Estimated by a model fitted to DFT

## m-HfO2, Lu(Hf)–P(Hf) complex
surrogate DFT-HSE06 results
remark: shallow levels aren't counted
(+/0) charge transition level above the VBM: 0.56 eV

## 4H-CSi [#186], N(C)–Zn(C) complex
ML-estimated DFT-HSE06 results
pair binding energy (Fermi energy at mid-gap, energy cost of separating the pair): 1.1 eV

## θ-Al2O3 [C2/m], N on O's site next to Te on O's site
ML-estimated DFT-HSE06 results
remark: shallow levels aren't counted
(5+/3+) charge transition level above the VBM: 0.02 eV